Surrogate-model predictions

PdCoO2(01-12) on ZnCN2(110) by ML-predicted r2SCAN+rVV10 (remark: this method failed a lab check: work of separation) → separation work 1.08 J/m2
Cu3Al(100) on MgB4(100) by ML-predicted r2SCAN+rVV10 (remark: this method failed a lab check: work of separation) → separation work 1.8 J/m2
Pt2Ge(10-10) on SrY2O4(001) by ML-predicted r2SCAN+rVV10 (remark: this method failed a lab check: work of separation) → separation work 1.34 J/m2
GaN(10−10)/Mg(0001) interface by ML-predicted r2SCAN+rVV10 (remark: this method failed its lab check) → ideal work of separation (W_sep) 1.6 J/m2
Pd2B(010) on Ti3SiC2(10-12) by ML-predicted r2SCAN+rVV10 → separation work 3.08 J/m2
TiSi2(010) [Cmcm] on Ho(10-10) by ML-predicted r2SCAN+rVV10 → separation work 3.58 J/m2
Ge(100) on HfSe3(001) by ML-predicted r2SCAN+rVV10 → separation work 0.57 J/m2
rhombohedral InSe(0001) on Sc2O2S(0001) by ML-predicted r2SCAN+rVV10 → separation work 0.24 J/m2
Fm-3m Co2MnSi(111) on I-42d CuInSe2(101) by ML-predicted r2SCAN+rVV10 (remark: this method failed a lab check: work of separation) → separation work 2.3 J/m2
Pnma Nb2C(201) on Pnma SrCaGe(100) by ML-predicted r2SCAN+rVV10 (remark: this method failed a lab check: work of separation) → separation work 1.59 J/m2
Fe3C(010) on Rb2O(110) by ML-predicted r2SCAN+rVV10 (remark: this method failed a lab check: work of separation) → separation work 1.57 J/m2
rhombohedral Ga2O3(0001) on CaCO3(0001) by ML-predicted r2SCAN+rVV10 → separation work 1.29 J/m2
cubic C(111) on Pd3P2S8(0001) by ML-predicted r2SCAN+rVV10 → separation work 1.2 J/m2
corundum-type Ga2O3(11−20)/Ti(0001) interface by ML-predicted r2SCAN+rVV10 (remark: this method failed a lab check: a work of adhesion's change between two substrates) → ideal work of separation (W_sep) 4.76 J/m2
BaSiO3(001) on BeSiN2(100) by ML-predicted r2SCAN+rVV10 → separation work 2.51 J/m2
CaAg(001) on Pd2Si(0001) by ML-predicted r2SCAN+rVV10 → separation work 2.33 J/m2
Pm-3m MgAg(110) on P21/c Pb2O3(100) by ML-predicted r2SCAN+rVV10 (remark: this method failed a lab check: work of separation) → separation work 2.07 J/m2
ScAl3(100) on MnBi(10-10) by ML-predicted r2SCAN+rVV10 → separation work 1.44 J/m2
Pd(110) on SrRuO3(100) by ML-predicted r2SCAN+rVV10 → separation work 2.45 J/m2
Ba3GeO(010) on CaO(100) by ML-predicted r2SCAN+rVV10 → separation work 0.61 J/m2
Tc(0001) on NbO(100) by ML-predicted r2SCAN+rVV10 → separation work 4.46 J/m2
K(110) on Ti5Si3(0001) by ML-predicted r2SCAN+rVV10 → separation work 0.95 J/m2
Pd2B(110) on Ge2As2Te5(0001) by ML-predicted r2SCAN+rVV10 (remark: this method failed a lab check: work of separation) → separation work 1.2 J/m2
Cu3Au(111) on PbSe(111) by ML-predicted r2SCAN+rVV10 (remark: this method failed a lab check: work of separation) → separation work 0.74 J/m2